Learned estimates of DFT results for known or invented materials

Crystal	Space group	System	Method	Result
Al2SeS4	I4/m	absolute temperature 300 K	ML-r2SCAN meta-GGA	monoisotopic lattice thermal conductivity 8 W/(m K)
Rb2CuVSe2S2	Fdd2	temperature: 300	ML-r2SCAN meta-GGA	lattice contribution to the thermal conductivity at 300 K (directional average, single isotope per element, r2SCAN + BTE) 0.6 W/(m K)
Li3Ba2TaN4	Pnnm	absolute temperature 300 K	ML-r2SCAN meta-GGA	monoisotopic lattice thermal conductivity 2.0 W/(m K)
Bi2PdO4	P4/ncc	absolute temperature 300 K	ML-r2SCAN meta-GGA	monoisotopic lattice thermal conductivity 5 W/(m K)
La2S3	P-4m2	temperature: 300	ML-r2SCAN meta-GGA	lattice contribution to the thermal conductivity at 300 K (directional average, single isotope per element, r2SCAN + BTE) 3.1 W/(m K)
CsLu(SO3)I2	P21/m	temperature: 300	ML-r2SCAN meta-GGA	lattice contribution to the thermal conductivity at 300 K (directional average, single isotope per element, r2SCAN + BTE) 0.5 W/(m K)
Na3Li3Tl2O6	Cccm	at 300 K	ML-r2SCAN meta-GGA	monoisotopic lattice thermal conductivity 1.9 W/(m K)
ordered In0.25Ga0.75N	Cmc21	-	ML-r2SCAN meta-GGA	lattice contribution to the thermal conductivity at 300 K (directional average, single isotope per element, r2SCAN + BTE) 88 W/(m K)
RbAlSi7Te12	P1	temperature: 300	ML-r2SCAN meta-GGA	lattice contribution to the thermal conductivity at 300 K (directional average, single isotope per element, r2SCAN + BTE) 0.24 W/(m K)
Rb2Mn3Te4	P21/m	absolute temperature 300 K	ML-r2SCAN+rVV10	monoisotopic lattice thermal conductivity 0.6 W/(m K)
ordered Si1.5Sn0.5B2O7	I41/amd	absolute temperature 300 K	ML-r2SCAN meta-GGA	monoisotopic lattice thermal conductivity 14 W/(m K)
Mg3InAsTe3	Pmm2	temperature: 300	ML-r2SCAN meta-GGA	lattice contribution to the thermal conductivity at 300 K (directional average, single isotope per element, r2SCAN + BTE) 9 W/(m K)
Li3Be3As2P	Cmcm	temperature: 300	ML-r2SCAN meta-GGA	lattice contribution to the thermal conductivity at 300 K (directional average, single isotope per element, r2SCAN + BTE) 4 W/(m K)
ordered CuSiSb0.5P1.5	C2	absolute temperature 300 K	ML-r2SCAN meta-GGA	monoisotopic lattice thermal conductivity 10 W/(m K)
Zr2RuZnBi2	I-42d	absolute temperature 300 K	ML-r2SCAN meta-GGA	monoisotopic lattice thermal conductivity 6 W/(m K)
Ca3ZnO4	Imm2	-	ML-r2SCAN meta-GGA	lattice contribution to the thermal conductivity at 300 K (directional average, single isotope per element, r2SCAN + BTE) 10 W/(m K)
Sr3La2As2P2	Pc	absolute temperature 300 K	ML-r2SCAN+rVV10	monoisotopic lattice thermal conductivity 2.2 W/(m K)
AgSiS2	P2/m	-	ML-r2SCAN meta-GGA	lattice contribution to the thermal conductivity at 300 K (directional average, single isotope per element, r2SCAN + BTE) 1.0 W/(m K)
YV2O5	C2/c	at 300 K	ML-r2SCAN meta-GGA	monoisotopic lattice thermal conductivity 5 W/(m K)
Mg2ZnTe3	C2/c	absolute temperature 300 K	ML-r2SCAN meta-GGA	monoisotopic lattice thermal conductivity 1.2 W/(m K)
NaHf2N3	I4/mmm	temperature: 300	ML-r2SCAN meta-GGA	lattice contribution to the thermal conductivity at 300 K (directional average, single isotope per element, r2SCAN + BTE) 21 W/(m K)
ordered Ba0.5Sr0.5Al4O7	C2	temperature: 300	ML-r2SCAN+rVV10	lattice contribution to the thermal conductivity at 300 K (directional average, single isotope per element, r2SCAN + BTE) 4 W/(m K)
H2FeSiO4	P3121	absolute temperature 300 K	ML-r2SCAN meta-GGA	monoisotopic lattice thermal conductivity 4 W/(m K)
Mg3MnS4	C2/m	absolute temperature 300 K	ML-r2SCAN+U	monoisotopic lattice thermal conductivity 5 W/(m K)